Machine-learning estimates, not calculations

[ML-HSE06] alpha-Al2O3 (space group R-3c), interstitial Cu next to interstitial H (remark: shallow levels aren't counted): +2/0 ionization level above the VBM = 4.87 eV
[surrogate HSE06] rutile SnO2, nearest-neighbor pair of a Co_i interstitial and a barium atom occupying a tin site (remark: shallow levels aren't counted): ε(+3/+2) referenced to the valence band edge = 0.08 eV
[ML-HSE06] 2H-AlN, Ta substituting for Al directly beside a single Hf atom replacing Al: binding energy (positive if they attract) (between neutral defects) = 1.28 eV
[ML-estimated HSE06] baddeleyite-type HfO2, Se_O substitutional defect immediately neighbouring W at a site normally held by Hf (remark: shallow levels aren't counted): transition level above valence band (+1/0) = 3.33 eV
[ML-estimated HSE06] wurtzite GaN, nearest-neighbor pair of a Co atom at an interstitial site and Fe substituting for Ga: binding energy of the complex formed via Fe_Ga(0) + Co_i(+2) → Fe_Ga–Co_i(+2) = 0.37 eV
[ML-predicted HSE06] hexagonal lanthanum sesquioxide, vanadium in an interstitial position neighboring a substitutional Hf impurity at the La site (remark: shallow levels aren't counted): (+1/+2) defect level above the top of the valence band = 4 eV
[estimated HSE06] anatase TiO2 (space group I41/amd), Mo on the Ti sublattice adjacent to the I_O substitutional defect: neutral complex dissociation energy = 0.06 eV
[ML-predicted HSE06] α-quartz SiO2 (space group P3221), C on the Si site paired with substitutional Na on the Si sublattice: binding energy (positive if they attract) (C_Si(0) + Na_Si(-1) → C_Si–Na_Si(-1)) = 1.72 eV
[estimated HSE06] Hf0.5Zr0.5O2 in hafnia's polar orthorhombic form, with Hf and Zr in alternate (001) planes, one La atom in place of a host Zr atom paired with an interstitial N atom at nearest-neighbour distance (remark: shallow levels aren't counted): (+2/+1) level measured from the valence band maximum = 1.39 eV
[ML-HSE06] 4H-SiC, 1NN complex of Ti substituting for C with C on the Si sublattice: binding energy (attraction positive) for C_Si(0) + Ti_C(-1) → C_Si–Ti_C(-1) = 2.11 eV
[ML-predicted r2SCAN] ZnSe (space group F-43m), +2 state of diffusing Mo interstitials, zinc-blende: migration barrier = 0.96 eV
[surrogate HSE06] zinc-blende GaP, single Se atom replacing P as a nearest neighbour of a single P vacancy (remark: shallow levels aren't counted): 0/-1 level relative to the VBM = 1.76 eV